ML WSSe (Se side down) on an Y(10-10) electrode
functional: ML-r2SCAN+rVV10 with HSE06 band edges
remark: this method failed a lab check
Φ_Bn: 0.72 eV

rhombohedral CuGaO2(01-12)/monoclinic YTaO4(11-1) stack
functional: ML-r2SCAN+rVV10 with HSE06 band edges
valence band offset (CuGaO2 relative to YTaO4): 2.40 eV

C14H14Ag2O2S (space group P-1)
functional: ML-HSE06
predicted E_g: 3.56 eV

a-Al0.94La0.06O0.913N0.391
functional: ML-r2SCAN with HSE06's shift
remark: a learned potential made the glass; this method failed a lab check
predicted Tauc gap: 4.88 eV

orthorhombic Ag12CuF32Hg7Rb4 (space group Pmmm, #47)
functional: ML-r2SCAN
predicted E_g: 0.03 eV

Hf2Au in contact with ZnSe(001)
functional: ML-r2SCAN
interfacial energy per unit area (γ_int): 0.18 J/m2

tetragonal Au12CoMn3 (space group P4/mmm, #123)
functional: ML-r2SCAN
predicted E_g: 0.00 eV

cubic BaInO3 (space group Pm-3m, #221)
functional: ML-r2SCAN
E_form: -2.02 eV per atom

WReC (space group P63mc)
functional: ML-r2SCAN
rigidity modulus: 189 GPa

tetragonal C10H22Cl2N2O4 (space group I-4, #82)
functional: ML-r2SCAN+rVV10
bulk modulus B_0: 16.6 GPa

GeS2 (space group Fd-3m)
functional: ML-HSE06
high-frequency dielectric constant: 7.12

ML phosphorene on a Pt(111) electrode
functional: ML-r2SCAN+rVV10 with HSE06 band edges
remark: this method failed a lab check
Φ_Bn: 0.37 eV